Formula  Symmetry  Case  Functional  Remark  Result
amorphous Bi62La38 oxide  -  -  ML-r2SCAN with HSE06's shift  a learned potential made the glass; this method failed a lab check  predicted Tauc gap 3.15 eV
C₅H₅BBrIO₂  P2₁/c, #14  -  ML-r2SCAN+rVV10  -  average electron effective mass 4.2 mₑ
SnO₂(101) (P4₂/mnm) on top of CoF₂(110) (P4₂/mnm)  -  -  ML-r2SCAN+rVV10 with HSE06 band edges  -  valence band offset of SnO₂ with respect to CoF₂ -0.90 eV
Ag₂BaS₂(0001) (P3̄m1) on top of Al₂O₃(0001) (R3̄c)  -  -  ML-r2SCAN+rVV10 with HSE06 band edges  -  valence band offset of Ag₂BaS₂ with respect to Al₂O₃ 1.29 eV
RuW on amorphous ZrO2 with 2 O/nm² between them  -  -  ML-DFT-r2SCAN  a learned potential made the glass  rigid work of separation 3.00 J/m^2
AsOS  P1, #1  -  ML-r2SCAN+rVV10  -  valence-band hole effective mass 1.27 mₑ
TlCuMoF₇  Cmcm, #63  -  ML-r2SCAN+U  -  valence-band hole effective mass 7.5 mₑ
Pb₄Se₃S₃O₁₆  I4/mmm, #139  sodium substitutional on lead (Na_Pb)  ML-r2SCAN with HSE06 band edges  further charges may be stable  ε(0/-1) − Ev 1.10 eV